Estimates for ideal, clean interfaces

crystal  theory  remark  work of separation [J/m²]
film of YB₂(112̄0) on Ta₃S₂(010)  estimated r2SCAN+rVV10  -  1.47
film of SrF₂(110) on ScVO₄(101)  estimated r2SCAN+rVV10  -  0.94
Pm-3n Mo3Ga(111) on P63/mmc Zr2InN(0001)  estimated r2SCAN+rVV10  -  3.93
Sc(0001) on B2O3(01−11) (trigonal boria structure)  estimated r2SCAN+rVV10  this method failed a lab check: a work of adhesion's change between two substrates  1.37
interface between Ce(001) and Si₃N₄(0001) (β-silicon nitride type)  estimated r2SCAN+rVV10  this method failed its lab check  2.84
film of WB₂(0001) on BaS₃(100)  estimated r2SCAN+rVV10  this method failed a lab check: work of separation  4.17
film of InTe(100) on Ag₂F(011̄1)  estimated r2SCAN+rVV10  -  0.9
film of TiTe₂(0001) on Co₂B(101)  estimated r2SCAN+rVV10  -  1.44
Pmmn Cu3Al(100) on Pm-3m YAg(100)  estimated r2SCAN+rVV10  -  2.84
film of Cu(110) on Bi₄Si₃O₁₂(110)  estimated r2SCAN+rVV10  this method failed a lab check: work of separation  1.07
film of PdGe(101) on CdSiAs₂(110)  estimated r2SCAN+rVV10  this method failed a lab check: work of separation  1.44
film of Ni₂Ge(101) on As₂S₃(010)  estimated r2SCAN+rVV10  this method failed a lab check: work of separation  1.1